Properties predicted by machine learning for known or invented materials

## amorphous As58Al28Ca14 oxynitride with 11% N
ML-r2SCAN meta-GGA results
remark: a learned potential made the glass
formation energy E_f: -2.27 eV per atom

## glassy In-Y-O-N (cation ratio In:Y = 78:22, N/(N+O) = 0.38)
ML-r²SCAN+rVV10 results
remark: a learned potential made the glass
ρ: 6.43 g/cc